Task: estimate the ML-RPBE result for intermetallic Ca₁₂Cu₆Al(111) (Im-3).
Answer: E_ads(O) from RPBE -2.47 eV

Q: What does ML-r²SCAN give for sodium molybdate(111) (Fddd)?
A: The surface energy is 0.31 J/m².

Q: What does ML-r²SCAN give for copper selenate (P-1)?
A: The low-frequency dielectric constant is 7.2.

Q: What does ML-r²SCAN give for a film of V₃Si on β-Ga₂O₃(100)?
A: The specific interface energy γi is -0.08 J/m².

Task: estimate the ML-r²SCAN result for the neutral O vacancy in SrWRu₂O₆ (strontium tungsten ruthenium oxide) (Pmn2₁) (O-rich).
Answer: formation energy 4.16 eV

Q: What does ML-r²SCAN give for europium hexaboride(100) (Pm-3m)?
A: The surface energy is 2.52 J/m².

Task: estimate the ML-r2SCAN+rVV10 with HSE06 band edges result for Cu replacing Zn in MgCdZn₂Se₄ (magnesium cadmium zinc selenide) (I-42m) (in the growth that favours it most) (remark: further charges may be stable).
Answer: E_form (EF at midgap) 0.37 eV

Q: What does ML-r2SCAN with hybrid band edges give for the SiGe/a-Hf₀.₆Sc₀.₄O₁.₈ interface (remark: a learned potential made the glass; this method failed a lab check)?
A: The electron tunneling barrier is 2.05 eV.

Task: estimate the ML-r²SCAN result for Ca₁₀Si₃Bi₂O₇ (C2/m).
Answer: CBM effective mass 0.53 m0

Q: What does ML-r²SCAN give for intermetallic Pd₃Zn₁₀ (I4₁/amd)?
A: The heat of formation is -0.33 eV per atom.

Task: estimate the ML-r²SCAN result for the Ba–Co antisite pair in Ba₆Y₂Co₄O₁₅ (barium yttrium cobalt oxide) (P2/c) (charge: 0).
Answer: energy required to interchange two atoms on nearby lattice sites 3.38 eV

Task: estimate the ML model of the study of adsorption in HSE06+D4 (starting from r2SCAN's structures) result for intermetallic Ti₂Zn(0001) (P6₃/mmc).
Answer: chlorine adsorption energy E_ads at the HSE06-D4 level -3.04 eV

Task: estimate the ML-HSE06 result for MoO(AsO₄) (P4/n).
Answer: ε_inf 3.95

Task: estimate the ML-r²SCAN result for FeVO4 (P21) (at 300 K).
Answer: isotopically pure lattice thermal conductivity 4.0 W m-1 K-1

Q: What does ML-r2SCAN+rVV10 give for non-crystalline AlSiZrPON (15.5 at.% Al, 13.7 at.% Si, 3.6 at.% Zr, 3.2 at.% P, 60.1 at.% O and 3.8 at.% N) (remark: a learned potential made the glass)?
A: The Young's modulus E is 101 GPa.

Task: estimate the ML-r2SCAN+rVV10 with HSE06 band edges result for Co(0001) on BaF₂(111).
Answer: φBn 3.29 eV

Task: estimate the ML-r2SCAN+rVV10 with HSE06 band edges result for YGa₂(10-11)/AlN(10-10) (remark: this method failed a lab check).
Answer: φBn 2.59 eV

Task: estimate the ML-r²SCAN result for intermetallic ScAg₃(132) (Cmcm).
Answer: surface energy 1.16 J/m²

Q: What does ML-r²SCAN give for Am3PtN (Cmcm)?
A: The bulk modulus is 73 GPa.

Task: estimate the ML-r2SCAN+rVV10 result for non-crystalline AlSiHfON (28.3 at.% Al, 9 at.% Si, 5.6 at.% Hf, 28.6 at.% O and 28.6 at.% N) (remark: a learned potential made the glass).
Answer: energy of formation -2.23 eV per atom

Task: estimate the ML-HSE06+SOC result for the In₀.₄₃₇₅Al₀.₄₃₇₅Ga₀.₁₂₅P₀.₆₂₅Sb₀.₃₇₅–GaSb₀.₅As₀.₅ heterointerface, pseudomorphic on InP(001) (remark: this method failed a lab check).
Answer: VBO (In₀.₄₃₇₅Al₀.₄₃₇₅Ga₀.₁₂₅P₀.₆₂₅Sb₀.₃₇₅ relative to GaAs₀.₅Sb₀.₅) -0.37 eV

Q: What does ML-r2SCAN+rVV10 give for a monoclinic MoTe₂(001)/ZnCN₂(110) stack (remark: this method failed a lab check)?
A: The work of separation W_sep is 0.28 J/m².

Q: What does ML-r2SCAN with hybrid band edges, after melting in r2SCAN give for amorphous Sm2S3 on SiGe (remark: this method failed a lab check; 4f levels left out)?
A: The electron tunneling barrier is 1.16 eV.

Q: What does ML-r2SCAN+rVV10 with HSE06 band edges give for an Au(111) contact to GeSe monolayer (remark: this method failed a lab check)?
A: The φBn is 1.18 eV.